B4Be3Nb (Amm2, orthorhombic), (211) facet; an ML model of the study of adsorption in HSE06+D4 (starting from r²SCAN's structures); energy of adsorption of CO from the D4-corrected HSE06 hybrid functional: -2.00 eV
Y2Ge7S (I-4m2), (112) surface; ML-r²SCAN+rVV10; surface energy: 0.82 J m⁻²
melt-quenched amorphous Si0.87Ti0.13OxNy (N/(N+O) = 0.4); an ML model of a learned potential; density: 2.74 g/cc
AgTaO3/SrHfO3 on PrScO3(001); an ML model of a dielectric-dependent hybrid+SOC (remark: this method failed a lab check); conduction-band edge of SrHfO3 above that of AgTaO3: 2.16 eV
MgO (P3m1), (01-13) surface, from the bulk band edges; ML-r²SCAN+rVV10; IP: 5.51 eV
Fm-3m Ag(110) on P4/nmm BaHBr(001); ML-r²SCAN+rVV10 (remark: this method failed a lab check); interfacial work of separation: 0.47 J m⁻²
Al0.25Ga0.75As0.5625Sb0.4375/GaP interface (substrate: Si(001)); ML-HSE06+SOC (remark: this method failed a lab check); valence-band edge of Al0.25Ga0.75As0.5625Sb0.4375 above that of GaP: 1.09 eV
As3CdGa3S2Zn (Pmn2_1, orthorhombic); ML-DFT-r2SCAN; ΔEf: -0.60 eV atom⁻¹
ScHfSn (P63/mmc); ML-DFT-PBEsol; bulk modulus: 97 GPa
BaGeNa2Te4 (I-42m, tetragonal); ML-r²SCAN+rVV10; effective mass of holes: 0.68 m0
Bi15In3S20Tl2 (P1, triclinic); ML-HSEsol (remark: without LO-TO splitting); highest optical phonon frequency at Γ: 303 1/cm
PbZrO3/K0.5Pb0.5Nb0.75Sb0.25O3 on LaAl0.25Sc0.75O3(001); an ML model of a dielectric-dependent hybrid+SOC (remark: this method failed a lab check); conduction-band edge of K0.5Pb0.5Nb0.75Sb0.25O3 above that of PbZrO3: -1.06 eV
Pd-doped Al at 550 K; ML-DFT-r2SCAN; grain boundary segregation free energy: -0.38 eV
Ru (0001)/1L-WSe2 contact; ML-r²SCAN+rVV10; Wad (unrelaxed): 1.30 J m⁻²
In0.5Ga0.5As0.5625P0.4375/Al0.5Ga0.5As0.75P0.25 on AlP0.75Sb0.25(001); ML-HSE06+SOC (remark: this method failed a lab check); valence-band edge of In0.5Ga0.5As0.5625P0.4375 above that of Al0.5Ga0.5As0.75P0.25: 0.31 eV
TiAlN2 (110) [P4/mmm] [rock salt (100)] grown on BaTe (100) [Fm-3m]; ML-r²SCAN+rVV10 (remark: this method failed a lab check); interfacial work of separation: 0.55 J m⁻²